At the ML-r²SCAN level, the (011) surface plane of FHgKTe (space group Pmma) shows an E_vac − E_VBM of 4.78 eV.
According to ML-r2SCAN+rVV10, the (301) surface of Li2GaAlTe4 (space group I-42m) has an E_vac − E_VBM of 5.54 eV.